Estimates for ideal, clean interfaces

Re(0001)/monoclinic tungsten trioxide-structured WO$_3$(−101) interface; ML-r2SCAN+rVV10 (remark: this method failed a lab check: a work of adhesion's change between two substrates); work of interfacial separation per unit area 1.01 J m-2